Estimates, from a fitted model

The ML-estimated atomic volume associated with Rb₂SrLu₂Si₄O₁₂F₂ is 14.6 Å³. The ML-estimated atomic volume associated with Gd₂O₁₄B is 12.5 Å³. The ML-estimated atomic volume associated with RbLaP₄O₁₂ is 14.0 Å³. The ML-estimated atomic volume associated with BCrC3N3 is 12.6 Å³. The ML-estimated atomic volume associated with YCdHgPd is 20 Å³. The ML-estimated atomic volume associated with Ag₂Hg₇As₄Br₆ is 26 Å³. The ML-estimated atomic volume associated with Cu5KS3 is 18.6 Å³. The ML-estimated atomic volume associated with (NH4)2NaFeF6 is 8.8 Å³. The ML-estimated atomic volume associated with CdFeSn is 18.6 Å³. The ML-estimated atomic volume associated with Tm₂Be₂GeO₇ is 10.7 Å³. The ML-estimated atomic volume associated with K₂C₃O₇N₄H₄ is 11.8 Å³. The ML-estimated atomic volume associated with KNaSe₂O₇ (P1̄, No. 2) is 15.3 Å³. The ML-estimated atomic volume associated with Na₅Tb₄Si₄O₁₆Br is 13.8 Å³. The ML-estimated atomic volume associated with Tl₂Fe₃Se₄ (C2/c, No. 15) is 23 Å³.